{"formula": "single-layer PtTe2/Ni(110)", "xc": "ML-r2SCAN+rVV10", "unrelaxed work of adhesion [J m-2]": 2.0}
{"formula": "single-layer BiOI/Nb2CS2", "xc": "ML-r2SCAN+rVV10", "unrelaxed work of adhesion [J m-2]": 0.3}
{"formula": "single-layer GaTe/Ti(10-11)", "xc": "ML-r2SCAN+rVV10", "unrelaxed work of adhesion [J m-2]": 3.2}
{"formula": "single-layer h-BN/PtTe", "xc": "ML-r2SCAN+rVV10", "unrelaxed work of adhesion [J m-2]": 0.3}